Output of a DFT surrogate for known or invented materials.

Calculations on V_O in Ge1 K1 O5 Ta1 (space group P-1) with ML-DD-RSH-CAM (remark: further charges may be stable) yield a (+/0) level relative to the valence band maximum of 4.52 eV. With ML-HSE06+SOC, we obtain for the ZnSTe (56.25% Te)/Al₀.₂₅Ga₀.₇₅As₀.₅₆₂₅Sb₀.₄₃₇₅ heterojunction, pseudomorphic on GaAs(001) (remark: this method failed a lab check) a conduction band offset of Al₀.₂₅Ga₀.₇₅As₀.₅₆₂₅Sb₀.₄₃₇₅ with respect to ZnS₀.₄₃₇₅Te₀.₅₆₂₅ of -0.12 eV. With ML-r2SCAN+U on a learned potential's paths, we obtain for Coᵢ migration in Co1 Ge1 O3 (space group C2/c) (ion charge: 2, path: the easiest) an Em of 0.92 eV. With ML-r2SCAN+rVV10, we obtain for C4 F8 O8 S1 Se1(010) (space group Cm) a surface energy σ of 0.11 J m⁻². With ML-r2SCAN+U+rVV10 and HSE06, we obtain for Cr(HSeO₃)₂·4H₂O (space group C2/c) a static dielectric constant κ of 5.65. With ML-HSE06, we obtain for O on F's site in BaZnGaF7 (space group P21/c) (remark: further charges may be stable) a (+/0) level relative to the valence band maximum of 1.00 eV. Calculations on a-Te₀.₅Zn₀.₃₁Zr₀.₁₂Hf₀.₀₇O₁.₆₉ with ML-r2SCAN+rVV10 (remark: a learned potential made the glass) yield a ΔE_form of -1.78 eV atom⁻¹. With ML-r²SCAN, we obtain for La2Gd2TiO8 (space group P3m1) a CBM effective mass of 5.1 m_e. Calculations on Cl4 Cr1 K2 (space group P-62m) with ML-r2SCAN+U+rVV10 yield a ΔEf of -1.88 eV atom⁻¹. With ML-HSE06, we obtain for Au2 Ge1 Li2 Se4 (space group C2/m) a predicted Eg of 0.07 eV. With ML-r²SCAN, we obtain for an Ag₃Tc electrode on a-ZrO₂ (remark: a learned potential made the glass; this method failed a lab check) a Φm,eff of 4.07 eV. Calculations on Fm-3m NaCl(100) on I4/mmm Ba2SnO4(001), fit 2 with ML-r2SCAN+rVV10 (remark: this method failed a lab check) yield an ideal work of separation (W_sep) of 0.42 J m⁻². Calculations on B6 Ni1 O18 Sn1 Sr6 (space group R-3) with ML-HSE06 yield a clamped-ion dielectric permittivity ε(∞) of 3.02. Calculations on the MgSeTe (62.5% Te)/ZnCdTe (81.25% Zn) heterojunction, pseudomorphic on InAs(001) with ML-HSE06+SOC (remark: this method failed a lab check) yield a valence band offset of MgSe₀.₃₇₅Te₀.₆₂₅ with respect to Zn₀.₈₁₂₅Cd₀.₁₈₇₅Te of -0.86 eV. With ML-r²SCAN, we obtain for H₁₂C₁₀NClO₂ (space group P2₁) an ε∞ (r2SCAN) of 2.70. With ML-r²SCAN, we obtain for a Sb₃Mo electrode on a-ZrO₂ (remark: a learned potential made the glass) a work of separation with slabs frozen at the interface geometry of 0.29 J m⁻². With an ML model of a dielectric-dependent hybrid+SOC, we obtain for the CaSn₀.₇₅Ti₀.₂₅O₃/Ba₀.₅Pb₀.₅SnO₃ heterojunction, pseudomorphic on YInO₃(001) (remark: this method failed a lab check) a conduction band offset of Ba₀.₅Pb₀.₅SnO₃ with respect to CaSn₀.₇₅Ti₀.₂₅O₃ of -1.41 eV. Calculations on Co_Hg in Be1 Hg1 S2 (space group Pna2₁) with ML-r2SCAN with HSE06 band edges (remark: further charges may be stable) yield a (0/−) level relative to the valence band maximum of 2.42 eV. With ML-r²SCAN, we obtain for V3Pt on amorphous SiO2 (remark: a learned potential made the glass) a work of separation with slabs frozen at the interface geometry of 1.64 J m⁻². With ML-r2SCAN+rVV10, we obtain for Rh(111) on C(111) (diamond structure) (remark: this method failed a lab check) a separation work of 2.62 J m⁻². With ML-r²SCAN, we obtain for a crystalline Mo₃Pd electrode on a-Al₂O₃ (remark: a learned potential made the glass; this method failed a lab check) a Φm,eff of 4.36 eV. Calculations on Ir4 Nd9 O24 Rb1 (space group I4/m) with ML-r²SCAN yield an effective mass of a hole (m*h) of 9.6 m_e. With ML-r2SCAN+rVV10, we obtain for Cs2 Se3 Sn2(100) (space group P2₁3) an E_vac − E_VBM of 3.88 eV. With ML-r²SCAN, we obtain for O25 Ti5 V6 (space group R3) an ε∞ (r2SCAN) of 5.03.